Estimates from a network trained on simulations (not calculations):

When melt-quenched amorphous Sc0.8Mg0.2O1.4 is calculated with ML-r2SCAN (remark: a learned potential made the glass), the formation energy is -3.3 eV/atom.
When amorphous As78Ti12Mg10 oxide is calculated with ML-r2SCAN (remark: a learned potential made the glass), the formation energy is -2.1 eV/atom.